Machine-learning estimates, not calculations

GeTe(110) [Fm-3m] covered by Rb2PtS2(011) [Immm]
functional: surrogate r2SCAN+rVV10
W_sep: 0.4 J/m^2

InGaN2(010) [Pmc2_1] [wurtzite (10-10)] covered by Ta2GaC(0001) [P6_3/mmc]
functional: surrogate r2SCAN+rVV10
remark: this method failed a lab check: work of separation
W_sep: 3.3 J/m^2

Nb(110) [Im-3m] covered by ZrTe5(021) [Cmcm]
functional: surrogate r2SCAN+rVV10
W_sep: 2.1 J/m^2

Tl(0001) in contact with corundum-structured In2O3(11−20)
functional: surrogate r2SCAN+rVV10
remark: this method failed a lab check: a work of adhesion's change between two substrates
W_sep: 0.8 J/m^2